ML estimates for real and hypothetical materials (not calculations):

formula & functional & remark & result \\
\hline
In₀.₆₂₅Al₀.₁₈₇₅Ga₀.₁₈₇₅As–CdS₁₋ₓTeₓ (x = 0.0625) heterointerface, pseudomorphic on InP(001) & ML-HSE06 + SOC & this method failed a lab check & valence band offset (In₀.₆₂₅Al₀.₁₈₇₅Ga₀.₁₈₇₅As relative to CdS₀.₉₃₇₅Te₀.₀₆₂₅) 1.0 eV \\
In₀.₁₈₇₅Ga₀.₈₁₂₅As₀.₅Sb₀.₅–InₓGa₁₋ₓSb (x = 0.25) heterointerface, pseudomorphic on InP(110) & ML-HSE06 + SOC & this method failed a lab check & valence band offset (In₀.₁₈₇₅Ga₀.₈₁₂₅As₀.₅Sb₀.₅ relative to In₀.₂₅Ga₀.₇₅Sb) -0.5 eV \\
Mg₀.₃₇₅Cd₀.₁₈₇₅Zn₀.₄₃₇₅O–CdₓZn₁₋ₓO (x = 0.25) heterointerface, pseudomorphic on ZnO(101̄0) & ML-HSE06 + SOC & this method failed a lab check & valence band offset (Mg₀.₃₇₅Cd₀.₁₈₇₅Zn₀.₄₃₇₅O relative to Cd₀.₂₅Zn₀.₇₅O) -0.4 eV \\
GaAs₁₋ₓSbₓ (x = 0.6875)–In₀.₆₂₅Al₀.₃₇₅As₀.₅Sb₀.₅ heterointerface, pseudomorphic on InAs₀.₃₁₂₅P₀.₆₈₇₅(110) & ML-HSE06 + SOC & this method failed a lab check & valence band offset (GaAs₀.₃₁₂₅Sb₀.₆₈₇₅ relative to In₀.₆₂₅Al₀.₃₇₅As₀.₅Sb₀.₅) 0.1 eV \\
InₓGa₁₋ₓAs (x = 0.375)–Al₀.₃₁₂₅Ga₀.₆₈₇₅As₀.₆₂₅Sb₀.₃₇₅ heterointerface, pseudomorphic on InP(001) & ML-HSE06 + SOC & this method failed a lab check & valence band offset (In₀.₃₇₅Ga₀.₆₂₅As relative to Al₀.₃₁₂₅Ga₀.₆₈₇₅As₀.₆₂₅Sb₀.₃₇₅) -0.2 eV \\
Al₀.₈₁₂₅Ga₀.₁₈₇₅P₀.₃₇₅Sb₀.₆₂₅–In₀.₅Al₀.₅As₀.₃₇₅P₀.₆₂₅ heterointerface, pseudomorphic on In₀.₃₅Ga₀.₆₅As(001) & ML-HSE06 + SOC & this method failed a lab check & valence band offset (Al₀.₈₁₂₅Ga₀.₁₈₇₅P₀.₃₇₅Sb₀.₆₂₅ relative to In₀.₅Al₀.₅As₀.₃₇₅P₀.₆₂₅) 0.7 eV \\
InAs₁₋ₓPₓ (x = 0.8125)–GaP heterointerface, pseudomorphic on In₀.₅₆₂₅Ga₀.₄₃₇₅Sb(110) & ML-HSE06 + SOC & this method failed a lab check & valence band offset (InAs₀.₁₈₇₅P₀.₈₁₂₅ relative to GaP) -0.3 eV \\
InₓAl₁₋ₓP (x = 0.75)–GaAs₀.₁₂₅P₀.₆₂₅Sb₀.₂₅ heterointerface, pseudomorphic on GaAs(110) & ML-HSE06 + SOC & this method failed a lab check & valence band offset (In₀.₇₅Al₀.₂₅P relative to GaAs₀.₁₂₅P₀.₆₂₅Sb₀.₂₅) -0.5 eV \\
InₓAl₁₋ₓN (x = 0.3125)–InₓAl₁₋ₓN (x = 0.125) heterointerface, pseudomorphic on AlN(0001) & ML-HSE06 + SOC & this method failed a lab check & valence band offset (In₀.₃₁₂₅Al₀.₆₈₇₅N relative to In₀.₁₂₅Al₀.₈₇₅N) 0.5 eV \\
Al₀.₉₃₇₅Ga₀.₀₆₂₅As₀.₇₅P₀.₂₅–Al₀.₃₇₅Ga₀.₆₂₅As₀.₈₁₂₅P₀.₁₈₇₅ heterointerface, pseudomorphic on Ge(110) & ML-HSE06 + SOC & this method failed a lab check & valence band offset (Al₀.₉₃₇₅Ga₀.₀₆₂₅As₀.₇₅P₀.₂₅ relative to Al₀.₃₇₅Ga₀.₆₂₅As₀.₈₁₂₅P₀.₁₈₇₅) -0.4 eV \\
In₀.₄₃₇₅Ga₀.₅₆₂₅As₀.₂₅P₀.₇₅–AlAs heterointerface, pseudomorphic on In₀.₂₅Al₀.₇₅As(001) & ML-HSE06 + SOC & this method failed a lab check & valence band offset (In₀.₄₃₇₅Ga₀.₅₆₂₅As₀.₂₅P₀.₇₅ relative to AlAs) 0.2 eV \\
In0.125Ga0.875As0.875P0.125/GaAs0.1875Sb0.8125 on GaAs0.1875Sb0.8125(001) & ML-HSE06 + SOC & this method failed a lab check & valence band offset (In₀.₁₂₅Ga₀.₈₇₅As₀.₈₇₅P₀.₁₂₅ relative to GaAs₀.₁₈₇₅Sb₀.₈₁₂₅) -0.3 eV \\
In₀.₃₇₅Al₀.₆₂₅As₀.₅P₀.₅–In₀.₅Ga₀.₅As₀.₁₈₇₅P₀.₈₁₂₅ heterointerface, pseudomorphic on GaAs(001) & ML-HSE06 + SOC & this method failed a lab check & valence band offset (In₀.₃₇₅Al₀.₆₂₅As₀.₅P₀.₅ relative to In₀.₅Ga₀.₅As₀.₁₈₇₅P₀.₈₁₂₅) -0.2 eV \\
GaSb/In0.75Al0.25As on GaSb(110) & ML-HSE06 + SOC & this method failed a lab check & valence band offset (GaSb relative to In₀.₇₅Al₀.₂₅As) 0.7 eV \\
AlₓGa₁₋ₓN (x = 0.875)–In₀.₀₆₂₅Al₀.₆₈₇₅Ga₀.₂₅N heterointerface, pseudomorphic on GaN(0001) & ML-HSE06 + SOC & this method failed a lab check & valence band offset (Al₀.₈₇₅Ga₀.₁₂₅N relative to In₀.₀₆₂₅Al₀.₆₈₇₅Ga₀.₂₅N) -0.1 eV \\
Zn₀.₂₅Cd₀.₃₇₅Mg₀.₃₇₅S–InₓGa₁₋ₓP (x = 0.375) heterointerface, pseudomorphic on Zn₀.₅₇₅Cd₀.₄₂₅Se(110) & ML-HSE06 + SOC & this method failed a lab check & valence band offset (Zn₀.₂₅Cd₀.₃₇₅Mg₀.₃₇₅S relative to In₀.₃₇₅Ga₀.₆₂₅P) -1.4 eV \\